Surrogate-model predictions

When monoclinic ZrTe$_3$ (001)/tetragonal Ba$_3$In$_2$O$_6$ (001) is calculated with estimated r²SCAN+rVV10 (remark: this method failed a lab check: work of separation), the work of separation is 0.35 J/m². When I4/mmm TiAl3(001) on P4/nmm SmSF(001) is calculated with estimated r²SCAN+rVV10 (remark: this method failed a lab check: work of separation), the work of separation is 2.05 J/m². When hexagonal ZnO (0001)B/trigonal Ag$_2$BaS$_2$ (0001) is calculated with estimated r²SCAN+rVV10, the work of separation is 1.18 J/m². We ran estimated r²SCAN+rVV10 on cubic PtAl (100)/cubic YB$_{12}$ (100) and found that its work of separation is 2.46 J/m². When tetragonal CuAu (001)/cubic ScNiSb (110) is calculated with estimated r²SCAN+rVV10 (remark: this method failed a lab check: work of separation), the work of separation is 2.51 J/m². When tetragonal CoSn$_2$ (100)/tetragonal SrZnF$_4$ (101) is calculated with estimated r²SCAN+rVV10 (remark: this method failed a lab check: work of separation), the work of separation is 0.65 J/m². We ran estimated r²SCAN+rVV10 on orthorhombic WP$_2$ (111)/cubic YbHg (111) and found that its work of separation is 2.32 J/m². We ran estimated r²SCAN+rVV10 on P21/c MoO2(010) on P4/nmm PrOI(001) (remark: this method failed a lab check: work of separation) and found that its work of separation is 0.23 J/m². When orthorhombic NiB (111)/monoclinic NdSe$_2$ (10$\bar{2}$) is calculated with estimated r²SCAN+rVV10 (remark: this method failed a lab check: work of separation), the work of separation is 1.33 J/m². When rhombohedral AlF$_3$ (01$\bar{1}$2)/tetragonal CdZnTe$_2$ (100) [zincblende (110)] is calculated with estimated r²SCAN+rVV10, the work of separation is 0.22 J/m². When Pm-3m NiAl(110) on P4mm PbTiO3(100) is calculated with estimated r²SCAN+rVV10 (remark: this method failed a lab check: work of separation), the work of separation is 1.72 J/m². We ran estimated r²SCAN+rVV10 on hexagonal ZrTe (10$\bar{1}$1)/rhombohedral GaGeTe (0001) (remark: this method failed a lab check: work of separation) and found that its work of separation is 0.89 J/m². We ran estimated r²SCAN+rVV10 on orthorhombic Nb$_2$C (201)/rhombohedral Y$_2$C (0001) and found that its work of separation is 2.76 J/m². We ran estimated r²SCAN+rVV10 on cubic ZrB$_{12}$ (100)/cubic NaI (100) (remark: this method failed a lab check: work of separation) and found that its work of separation is 0.43 J/m². We ran estimated r²SCAN+rVV10 on cubic LuS (100)/tetragonal Nb$_3$Si (100) and found that its work of separation is 2.53 J/m². We ran estimated r²SCAN+rVV10 on SiC (110) [F$\bar{4}$3m]/cubic Na$_2$S (110) and found that its work of separation is 1.03 J/m². We ran estimated r²SCAN+rVV10 on tetragonal Pt$_2$Si (112)/cubic Cu$_3$TaSe$_4$ (110) (remark: this method failed a lab check: work of separation) and found that its work of separation is 1.12 J/m². When Pm-3m ScPt3(110) on Im-3m W(100) is calculated with estimated r²SCAN+rVV10, the work of separation is 5.26 J/m². We ran estimated r²SCAN+rVV10 on P4/nmm ThOS(001) on P43212 Cu2S(101) and found that its work of separation is 0.8 J/m². We ran estimated r²SCAN+rVV10 on cubic YZn (111)/cubic Ti$_3$AlC (100) and found that its work of separation is 3.01 J/m². When the Ca (111)–HfGeO$_4$ (001) interface is calculated with estimated r²SCAN+rVV10 (remark: this method failed a lab check: a work of adhesion's change between two substrates), the work of separation is 3.19 J/m². We ran estimated r²SCAN+rVV10 on cubic Cu (110)/cubic Ca$_3$PN (110) (remark: this method failed a lab check: work of separation) and found that its work of separation is 1.8 J/m². When tetragonal XeF$_2$ (101)/tetragonal TeO$_2$ (101) is calculated with estimated r²SCAN+rVV10, the work of separation is 0.25 J/m². When hexagonal Pt$_2$Ge (10$\bar{1}$0)/cubic SrMg (110) is calculated with estimated r²SCAN+rVV10, the work of separation is 2.93 J/m². When cubic HfRu (100)/cubic SrTiO$_3$ (110) is calculated with estimated r²SCAN+rVV10 (remark: this method failed a lab check: work of separation), the work of separation is 2.84 J/m². When cubic VTc (111)/orthorhombic ZrSi$_2$ (001) is calculated with estimated r²SCAN+rVV10, the work of separation is 4.35 J/m². When cubic AgCl (100)/cubic PbTe (110) is calculated with estimated r²SCAN+rVV10, the work of separation is 0.55 J/m². When Fd-3m ZrMo2(111) on R-3c GaF3(01-12) is calculated with estimated r²SCAN+rVV10 (remark: this method failed a lab check: work of separation), the work of separation is 2.63 J/m². When rhombohedral Ni$_3$S$_2$ (10$\bar{1}$1)/cubic GaN (100) is calculated with estimated r²SCAN+rVV10 (remark: this method failed a lab check: work of separation), the work of separation is 2.12 J/m². We ran estimated r²SCAN+rVV10 on cubic Nb$_3$Te (110)/rhombohedral B$_6$As (10$\bar{1}$1) (remark: this method failed a lab check: work of separation) and found that its work of separation is 5.15 J/m². We ran estimated r²SCAN+rVV10 on rhombohedral CdCl$_2$ (0001)/cubic TmN (100) and found that its work of separation is 0.4 J/m². We ran estimated r²SCAN+rVV10 on the W (110)–BaO-terminated BaZrO$_3$ (001) interface (remark: this method failed a lab check: a work of adhesion's change between two substrates) and found that its work of separation is 1.04 J/m².